These calculated values have been blurred a little, so none is exact

[approximate HSE06] polar orthorhombic HfO2, complex of a La atom occupying a Hf site and substitutional Sc on the Hf sublattice (remark: the host may rearrange around La_Hf–Sc_Hf(0)): binding energy of the neutral pair = 1.13 eV
[approximate HSE06] 4H-SiC [P63mc], complex of a gallium atom occupying a silicon site and germanium substituting for silicon: binding energy (positive if they attract) (Ga_Si(0) + Ge_Si(0) → Ga_Si–Ge_Si(0)) = -0.37 eV
[approximate HSE06] monoclinic ZrO2 [P21/c], nearest-neighbor pair of Ti substituting for Zr and a Si_Zr substitution (remark: the host may rearrange around Si_Zr–Ti_Zr(+2)): transition level above valence band (+2/+1) = 0.61 eV
[approximate HSE06] zinc-blende GaAs, Hf in interstitial configuration with charge +2, unpaired electrons: 2 (remark: The search reached its limit of time before it had tried every likely hop, so a lower path is likelier than usual; If the spin changes on the way, to 0 unpaired electrons, the barrier in r2SCAN could be as low as 0.98 eV; If the spin changes on the way, to 0 unpaired electrons, the barrier in HSE06 could be as low as 1.01 eV): hopping barrier for long-range diffusion (in all three dimensions) = 1.82 eV
[approximate HSE06] wurtzite GaN, As_N-C_N pair: transition level above valence band (+2/+1) = 0.49 eV
[approximate HSE06] Al2O3 [C2/m], vanadium migration by the interstitial mechanism, θ-phase, charge +3, unpaired electrons: 2: migration barrier (along [0 1 0]) = 0.65 eV
[approximate HSE06] beta-Ga2O3, C on O's site next to Zr on Ga's site: neutral complex dissociation energy = 0.11 eV
[approximate HSE06] wurtzite ZnO [P63mc], nearest-neighbor pair of a vacancy on the zinc site and a vacancy on the oxygen site (remark: at or just beyond a band edge in HSE06): ε(0/-2) referenced to the valence band edge = 2.97 eV
[approximate HSE06] diamond cubic Si [Fd-3m], C_i defect and P substituting for Si side by side: association energy for P_Si(+1) + C_i(-1) → P_Si–C_i(0) = 0.67 eV
[approximate HSE06] bixbyite In2O3, complex of gallium at an indium site and a fluorine interstitial (remark: Ga_In–F_i can rearrange into a lower defect; F_i can rearrange into a lower defect): binding energy (positive if they attract) (between neutral defects) = 0.24 eV
[approximate HSE06] wurtzite AlN [P63mc], complex of a single Zr atom replacing Al and the Si_Al substitutional defect at nearest-neighbour separation: energy of the +2/+1 transition above the valence band top = 3.97 eV
[approximate HSE06] low quartz (SiO2), O vacancy and C occupying one O site on neighbouring sites (remark: C_O–v_O(0) has rearranged away from the named sites): binding energy (positive if they attract) (Fermi level at mid-gap) = 0.92 eV